A fitted model's guesses for possibly hypothetical materials (not simulated directly).

compound	space group	method	refractive index in the long-wavelength limit
Tl9Sb3TeO24	R3m	ML-r2SCAN shifted to the HSE06 gap	2.28